Rough figures, taken from calculations and perturbed at random.

When interstitial zirconium diffusion in MgO (charge state +2, unpaired electrons: 2) (remark: In r2SCAN a form with the displaced host atom further from the guest, or the host further rearranged, lies up to 0.6 eV below the lowest compact form; If the spin changes on the way, to 0 unpaired electrons, the barrier in r2SCAN could be as low as 0.55 eV; If the spin changes on the way, to 0 unpaired electrons, the barrier in HSE06 could be as low as 0.45 eV) is treated with approximate DFT-HSE06, the 3D migration barrier is 1.03 eV.
Approximate r2SCAN+rVV10 | Ag(001) on B-ended ZrB2(0001) (aluminium diboride structure) | separation work | 2.31 J m-2
If approximate DFT-r2SCAN is used for Se substituting for Ge or Si at the Si/Si0.75Ge0.25(001) interface (incorporated dose: 0.83x10^14 at/cm2) (remark: the alloy is an ordered stand-in), the resulting segregation energy relative to bulk silicon is -0.1 eV.
System: the SnSe2/Mo0.25W0.75S2 vdW heterojunction; functional: approximate r2SCAN+rVV10 with HSE06 band edges; Ec(SnSe2) - Ec(Mo0.25W0.75S2): -1.1 eV.
Method: approximate HSE06 + spin-orbit coupling; property: Ev(GaAs) - Ev(In0.75Ga0.25P); structure: the interface of GaAs with InGaP (In content 75%) on a (001) GaAs substrate; value: about 0.58 eV.
